{"formula": "La-Zn-Fe compound La3Zn4Fe4", "sg": "Immm", "case": "(100) slab", "xc": "ML-r2SCAN", "vacuum work function [eV]": 3.35}
{"formula": "GaAs0.125P0.625Sb0.25/In0.875Ga0.125As0.6875P0.3125 on InP(001)", "xc": "ML-HSE06 + SOC", "remark": "this method failed a lab check", "valence band offset (GaAs0.125P0.625Sb0.25 relative to In0.875Ga0.125As0.6875P0.3125) [eV]": 0.27}
{"formula": "Ag12NiTa3O28", "sg": "P1", "xc": "ML-HSE06", "predicted energy band gap [eV]": 0.99}
{"formula": "amorphous Ge14Sb10S76", "xc": "an ML model of a learned potential", "mass density [g/cm^3]": 2.72}